This document contains no calculations or measurements, only machine-learned estimates of what each named method would give. Some random noise has been added.

Here the association energy (energy released on pairing, with all species neutral) for the nearest-neighbour pair of F substituting for As and Zn occupying one Al site in zinc-blende AlAs is given by surrogate HSE06 as about 2.5 eV.
The entry for Si-ended X1 oxyorthosilicate-type La2SiO5(010) coated with CuAu(101), with O at an areal density of 8.1 nm^-2 at the boundary (remark: this method failed a lab check: a work of adhesion's change between two substrates) records the surrogate r2SCAN+rVV10 interfacial work of separation (both surfaces relaxed, impurity retained by the one that binds it more strongly) as 1.4 J/m2.
Result for an overlayer of Ce(111) on C54-type TiSi2(111) with a sheet density of 8.2e14 S atoms per cm² at the buried interface (remark: this method has passed no lab check, and failed one on pairs that react), surrogate r2SCAN+rVV10 level, work of separation: about 2.0 J/m².
Evaluating the binding energy (drop in energy from two distant neutral defects to one neutral pair) for a pair of adjacent defects in silicon comprising one Cd atom in place of a host Si atom and an interstitial Cu atom with surrogate HSE06 gives about 1.4 eV.
The surrogate HSE06 prediction for the binding energy (separated minus paired, all defects neutral) of In0.5Ga0.5As, with In and Ga in alternate (001) planes (the real alloy is mostly random) with Ti at a site normally held by Ga sitting right next to a single Pt atom replacing Ga is about 0.25 eV.
The short answer is that the surrogate HSE06 binding energy (cost of moving the two defects far apart, all species neutral) for the Pt adatom paired with the W_Mo substitutional defect at nearest-neighbour distance in monolayer MoS2 is about 1.55 eV.
Question: For a defect pair in silicon with a single Pd interstitial next to interstitial O, what is the neutral-pair binding energy in surrogate HSE06? Answer: about 0.4 eV.
Using surrogate r2SCAN, we find that the interfacial work of separation for the Al(111)/C49-type HfSi2(101) interface with H at an areal density of 13.4 nm^-2 (remark: not checked against measurements) is 0.8 J/m2.
The surrogate r2SCAN+rVV10 relaxed adhesion energy (work per area to split the interface, minimized over which surface keeps the impurity) for a film of W(110) on Hf-ended aluminium diboride-type HfB2(0001) with 5.9 H atoms per square nanometre at the interface (remark: this method has passed no lab check, and failed one on pairs that react) is 4.1 J/m2.
Surrogate r2SCAN | the Mo(110)/ZrO2(101) (tetragonal zirconia structure) boundary decorated with B at a coverage of 2/3 ML (remark: not checked against measurements) | work of separation | about 1.4 J/m²
The segregation energy (energy change on moving the dopant from inside the semiconductor to its most stable interface site) obtained with surrogate r2SCAN for an interstitial S atom at the boundary between SiGe(001) and a film of NiSi (remark: an idealized interface) is -3.09 eV.
What does surrogate r2SCAN give for the relaxed separation energy per unit area of the Pb(111)/Sr-ended cubic perovskite-type SrVO3(001) boundary decorated with 4.1e14 atoms/cm² of F (remark: not checked against measurements)? about 0.4 J/m².
The surrogate HSE06 result for the association energy (energy released on pairing, with all species neutral) of the nearest-neighbour pair of substitutional C on the Ge site and In occupying one Si site in SiGe (F-43m) is 1.0 eV.
For a system consisting of As occupying one O site and one Ag atom in an interstitial position in adjacent positions in the In2O3 (Ia-3) lattice (remark: all defects neutral), the surrogate HSE06 defect-defect binding energy is 1.22 eV.
The predicted pair dissociation energy (energy needed to split the neutral pair into isolated neutral defects) for the nearest-neighbour pair of Sn substituting for B and the In_B substitutional defect in zinc-blende BAs, using surrogate HSE06, is about 0.5 eV.
